Estimates, from a fitted model

For each compound: ML-estimated bulk modulus [GPa]; ML-estimated elastic modulus [GPa]; ML-estimated Debye temperature [K]; ML-estimated formation enthalpy [eV/atom]; ML-estimated atomic volume Ω [Å³]
MoS(V₂S₇) | 20.6, 36, 244, -0.71, 21.6
Ti₃SiO₈ | 182, 200, 650, -3.21, 11.09
TbSn₆Pd₆ (P6/mmm, #191) | 113, 120, 251, -0.66, 19.54
Ir0.45Rh0.55 | 306, 450, 452, -0.01, 13.87
InOH | 21.0, 36, 240, -0.96, 14.79
CeSeF | 86, 110, 296, -3.23, 20.5
NaGaTe₂P₁₂S₃₀ | 14.6, 20, 206, -0.36, 25.7
Ag₃VF₆ | 53, 33, 195, -1.97, 13.95